{"formula": "Ni3Ga2Ge", "sg": "P6/mmm", "case": "(0001) surface", "xc": "ML-r2SCAN", "E_surf [J m⁻²]": 1.5}
{"formula": "AgP₂Se₆", "sg": "#15", "case": "(101)-oriented surface", "xc": "ML-RPBE", "E_surf [J m⁻²]": 0.0}
{"formula": "Sr₃HfO₅", "sg": "#140", "case": "(112)-oriented surface", "xc": "ML-r2SCAN", "E_surf [J m⁻²]": 0.9}
{"formula": "Rb₂CuGaTi₆", "sg": "#225", "case": "(111)-oriented surface", "xc": "ML-r2SCAN", "E_surf [J m⁻²]": 0.6}